Neural-network predictions for known or invented materials (not calculations):

Q: What does ML-r2SCAN meta-GGA give for Ca12 Ga6 Ni9 Rh2 Zn6 in P-6m2?
A: The ε2^inter(0.75 eV) is 46.